Machine-learning estimates, not calculations

We ran surrogate HSE06 on Ba at a site normally held by Al and the Mn-on-Al substitution on neighbouring sites in wurtzite AlN [P63mc] (remark: shallow levels aren't counted) and found that its transition level below conduction band (0/-1) is 3.6 eV. We ran ML-HSE06 on a complex of a single Al atom replacing W and Sc at a site normally held by W at nearest-neighbour separation in bulk 2H-WS2 (remark: shallow levels aren't counted) and found that its E_C − ε(-3/-4) is 0.09 eV. When the first-neighbour pair formed by a single Zn atom replacing Ga and N at an interstitial site in beta-Ga2O3 is calculated with ML-predicted HSE06 (remark: shallow levels aren't counted), the distance of the +1/0 level below the conduction band is 2.28 eV. When a complex of an Ag_Ge substitution and substitutional C on the Si sublattice in zinc-blende SiGe (an ordered alloy) is calculated with surrogate HSE06 (remark: shallow levels aren't counted), the transition level below conduction band (0/-1) is 0.73 eV.